Estimates, from a fitted model

# ML-estimated maximum zone-centre phonon frequency [cm-1]; ML-estimated volume per atom [Å³ per atom]; ML-estimated bulk modulus B [GPa]; ML-estimated formation enthalpy [eV/atom]
AgN₂Na [No. 123] is 1413 15.34 35 0.21
RbBa$_{2}$IO$_{6}$ is 723 16.72 77 -2.0
NaLa2HO3 is 983 14.68 79 -2.8
Ba(AsO$_{3}$)$_{2}$ is 797 13.83 90 -2.0
Cd2CoTe2S is 304 26.6 46 -0.43
K$_{2}$Sc$_{2}$Ag$_{2}$Mo$_{5}$O$_{20}$ is 947 15.90 47 -2.2
HfMnGa [P6$_{3}$/mmc] is 273 16.30 130 -0.42
KBa$_{2}$IO$_{6}$ is 722 16.11 79 -2.1
CsSeORu is 722 25.9 31 -1.0
Ba$_{2}$Cu(ClO)$_{2}$ is 484 20.1 55 -2.4
NaBBr₄ is 644 29.7 10 -1.1
ZnCo$_{2}$P$_{2}$ is 414 12.84 140 -0.49
Cr$_{0.65}$Sb$_{1.35}$O$_{3}$ is 778 14.74 45 -1.7
VFeSO$_{7}$ is 1305 12.80 57 -1.9
Cs$_{3}$Mn$_{2}$Cl$_{7}$ is 265 30.4 19 -2.0
K$_{9}$V$_{14}$O$_{35}$ is 961 15.68 38 -2.5